Within ML-HSE06, the Vac_S defect in monoclinic In7OsAs8S32 (C2) (remark: further charges may be stable) is found to have a transition level above valence band (0/-1) of 1.46 eV.

Within ML-r²SCAN+rVV10 with HSE06 band edges, P on Se's site in ZnIn4P4Se (P-1) (remark: further charges may be stable) is found to have a transition level above valence band (0/-1) of 0.04 eV.